Surrogate-model predictions

We ran ML-estimated r2SCAN+rVV10 on a cubic Sc$_3$InN (110)/cubic CoSi (100) junction and found that its work of separation is 2.81 J m-2.
We ran ML-estimated r2SCAN+rVV10 on I4/mmm TiAl3(101) on I4/mcm Ta5Ge3(110) and found that its work of separation is 4.28 J m-2.
When a hexagonal LiO (11-20)/orthorhombic MoO$_3$ (100) junction is calculated with ML-estimated r2SCAN+rVV10, the work of separation is 0.67 J m-2.
We ran ML-estimated r2SCAN+rVV10 on a rhombohedral Ba$_2$BiSbO$_6$ (11-20)/tetragonal LaOCl (001) junction and found that its work of separation is 0.38 J m-2.
When a hexagonal HfB$_2$ (11-20)/monoclinic HfO$_2$ (10-1) junction is calculated with ML-estimated r2SCAN+rVV10 (remark: this method failed a lab check: work of separation), the work of separation is 2.94 J m-2.
When a hexagonal WB$_2$ (0001)/rock-salt InTe (111) junction is calculated with ML-estimated r2SCAN+rVV10, the work of separation is 2.3 J m-2.
We ran ML-estimated r2SCAN+rVV10 on a rhombohedral KErS$_2$ (10-14)/cubic CsPbBr$_3$ (100) junction and found that its work of separation is 0.63 J m-2.
When Cmcm YGe(001) on Fm-3m Pb(111) is calculated with ML-estimated r2SCAN+rVV10, the work of separation is 1.19 J m-2.
When a CsCl-type YbIn (110)/hexagonal K$_3$Bi (0001) junction is calculated with ML-estimated r2SCAN+rVV10 (remark: this method failed a lab check: work of separation), the work of separation is 0.75 J m-2.
We ran ML-estimated r2SCAN+rVV10 on Pnma NiGe(011) on P63/mmc Sr(10-11) and found that its work of separation is 2.19 J m-2.
When a rhombohedral Ga$_2$O$_3$ (01-12)/monoclinic Ta$_2$O$_5$ (110) junction is calculated with ML-estimated r2SCAN+rVV10, the work of separation is 1.24 J m-2.
When Au (111)/fluorite-structured ThO$_2$ (110) is calculated with ML-estimated r2SCAN+rVV10 (remark: this method failed a lab check: a work of adhesion's change between two substrates), the work of separation is 0.92 J m-2.
When P63/mmc Be(10-10) on I4/mcm Mo2B(211) is calculated with ML-estimated r2SCAN+rVV10, the work of separation is 4.55 J m-2.
We ran ML-estimated r2SCAN+rVV10 on a pyrochlore Bi$_2$Ru$_2$O$_7$ (111)/orthorhombic Zr$_2$Se (010) junction and found that its work of separation is 3.62 J m-2.
We ran ML-estimated r2SCAN+rVV10 on a hexagonal Ta$_4$AlC$_3$ (0001)/rhombohedral Pt$_2$Te$_3$ (0001) junction and found that its work of separation is 2.09 J m-2.
When a body-centered tetragonal In (110)/orthorhombic Li$_2$PdO$_2$ (001) junction is calculated with ML-estimated r2SCAN+rVV10 (remark: this method failed a lab check: work of separation), the work of separation is 0.48 J m-2.